## tetragonal Ni₃Ce₄La₂ (I4/m, #87)
ML-DFT-r2SCAN results
cohesive energy with SOC: 4.3 eV per atom

## monoclinic Cs₂BiMnSe₄ (P2/m, #10)
ML-r²SCAN+rVV10 results
cohesive energy with SOC: 3.1 eV per atom

## monoclinic Pd₂RhGe₈ (C2/m, #12)
ML-DFT-r2SCAN results
cohesive energy with SOC: 4.1 eV per atom

## tetragonal NbAlSi₉Bi (P4/mmm, #123)
ML-DFT-r2SCAN results
cohesive energy with SOC: 4.3 eV per atom

## rhombohedral PtK₂I₆ (R3̄, #148)
ML-r²SCAN+rVV10 results
cohesive energy with SOC: 2.4 eV per atom

## tetragonal Nb₁₄TeIn (P4/mmm, #123)
ML-DFT-r2SCAN results
cohesive energy with SOC: 5.9 eV per atom

## monoclinic AuCa₄SbSe₂ (P2/m, #10)
ML-r²SCAN+rVV10 results
cohesive energy with SOC: 4.2 eV per atom

## triclinic C₁₄H₈Br₂N₂O₂Ta (P1̄, #2)
ML-r²SCAN+rVV10 results
cohesive energy with SOC: 5.5 eV per atom

## tetragonal Ag₁₂Cu₃CoZn₂La₄ (P4mm, #99)
ML-DFT-r2SCAN results
cohesive energy with SOC: 3.3 eV per atom

## MgTa2(As2O7)3 (P21/c)
ML-DFT-r2SCAN results
cohesive energy with SOC: 4.9 eV per atom

## orthorhombic ScAl₂Si₁₅Ru₁₈ (Imm2, #44)
ML-DFT-r2SCAN results
cohesive energy with SOC: 6.0 eV per atom

## tetragonal Zn₂Pt₃Ni (P4/mmm, #123)
ML-DFT-r2SCAN results
cohesive energy with SOC: 4.3 eV per atom

## tetragonal TiHf₂B₂ (P4/mbm, #127)
ML-DFT-r2SCAN results
cohesive energy with SOC: 6.5 eV per atom

## hexagonal BaAlSiAsPd₈ (P6₃/mmc, #194)
ML-DFT-r2SCAN results
cohesive energy with SOC: 4.5 eV per atom

## ZnMgPt4Sn2 (R3m)
ML-DFT-r2SCAN results
cohesive energy with SOC: 4.2 eV per atom

## Ba2Pd6InGe (C2/m)
ML-DFT-r2SCAN results
cohesive energy with SOC: 4.1 eV per atom

## monoclinic ScY₄TeSe₂ (P2/m, #10)
ML-r²SCAN+rVV10 results
cohesive energy with SOC: 5.1 eV per atom

## orthorhombic In₁₀Y₃La₈Ca₆Sr₄ (Pmm2, #25)
ML-DFT-r2SCAN results
cohesive energy with SOC: 3.3 eV per atom

## orthorhombic Hf₂OCo (Cmcm, #63)
ML-DFT-r2SCAN results
cohesive energy with SOC: 6.4 eV per atom

## hexagonal ReSc₆Sb₂ (P6̄2m, #189)
ML-r²SCAN+rVV10 results
cohesive energy with SOC: 4.9 eV per atom

## orthorhombic Ru₆Sn₁₂VNb₇Ba₂ (Cmcm, #63)
ML-DFT-r2SCAN results
cohesive energy with SOC: 4.9 eV per atom

## AlCu3Ag4Ge4Pt3 (P-4m2)
ML-DFT-r2SCAN results
cohesive energy with SOC: 3.9 eV per atom

## orthorhombic AlPt₃Ba₂Ge₄ (Amm2, #38)
ML-DFT-r2SCAN results
cohesive energy with SOC: 4.6 eV per atom

## hexagonal NbSr₂TlO₆ (P6̄2c, #190)
ML-DFT-r2SCAN results
cohesive energy with SOC: 5.4 eV per atom

## V2Li3Pt4 (C2/m)
ML-DFT-r2SCAN results
cohesive energy with SOC: 4.5 eV per atom

## hexagonal AsGe₅ (P6/mmm, #191)
ML-DFT-r2SCAN results
cohesive energy with SOC: 3.5 eV per atom

## rhombohedral Pt₈YPu₃ (R3m, #160)
ML-DFT-r2SCAN results
cohesive energy with SOC: 5.7 eV per atom

## orthorhombic W₂Zr₂Ta (Cmcm, #63)
ML-DFT-r2SCAN results
cohesive energy with SOC: 6.8 eV per atom

## orthorhombic IrMg₃Ba (Pmn2₁, #31)
ML-r²SCAN+rVV10 results
cohesive energy with SOC: 3.1 eV per atom

## tetragonal Ga₄Ir₃CoCa₂ (P4̄m2, #115)
ML-DFT-r2SCAN results
cohesive energy with SOC: 4.4 eV per atom

## orthorhombic SrAs₃CuS₆ (Pmc2₁, #26)
ML-DFT-r2SCAN results
cohesive energy with SOC: 3.5 eV per atom

## cubic AlIrSr (P2₁3, #198)
ML-DFT-r2SCAN results
cohesive energy with SOC: 4.6 eV per atom